These calculated values have been blurred a little, so none is exact

With approximate HSE06, we obtain for the Lu_Hf-S_O complex in monoclinic HfO2 (remark: Lu_Hf–S_O(+7) may not be converged; S_O(+8) may not be converged; a level of Lu_Hf–S_O may be missing) a reaction energy gain for Lu_Hf(-1) + S_O(+8) → Lu_Hf–S_O(+7) of 1.67 eV.

With approximate r2SCAN, we obtain for the +1 state of Ag on interstitial sites in Al2O3 in C2/m (θ-phase) (remark: The lowest form's or the saddle's largest moves, in the smaller cell and then in HSE06, add up to over 0.8 Å, so HSE06's value is less sure) a migration enthalpy (along [0 1 0]) of 0.88 eV.

With approximate HSE06, we obtain for the nearest-neighbour configuration of Be at a site normally held by Si and a single Ge atom replacing Si in 4H-SiC a binding energy with the Fermi level at mid-gap of -0.14 eV.

With approximate HSE06, we obtain for the Li_Al-H_i pair in wurtzite AlN in P63mc an equilibrium binding energy at mid-gap of 2.62 eV.